Neural-network predictions for materials that may not exist (not calculations)

ML-DFT-r2SCAN run on ZnPt6B3 (Cm, #8) finished: spectral width of the hyperbolic regime = 0.00 eV